{"compound": "BaCa4Pt", "space_group": "C2/m", "method": "ML-r²SCAN", "states at the Fermi level [per eV per atom]": 0.69}
{"compound": "C22H26Co2F8O18", "space_group": "P-1", "method": "ML-r2SCAN+rVV10 shifted to the HSE06 gap", "refractive index at long wavelengths": 1.6}
{"compound": "CoTaSe4", "space_group": "Pmn21", "method": "ML-r2SCAN+rVV10", "elastic constant (C44) [GPa]": 6}
{"compound": "cubic SrPdCu4", "space_group": "No. 216", "method": "ML-r²SCAN", "volume [Å³/atom]": 15}
{"compound": "orthorhombic CsCu5S3", "method": "ML-r²SCAN", "estimated gap slope with log volume [eV]": 0.5}
{"compound": "rhombohedral In2NiCuZn6", "space_group": "No. 166", "method": "ML-r²SCAN", "resistivity times mean free path along best axis [×10⁻¹⁶ Ω m²]": 13}
{"compound": "tetragonal CoRuAlSi", "space_group": "No. 99", "method": "ML-r²SCAN", "wavelength (dip in reflectance) [nm]": 526}
{"compound": "orthorhombic ZnGaON", "space_group": "No. 29", "method": "ML-r²SCAN", "electron mass (along c) [m_e]": 0.18}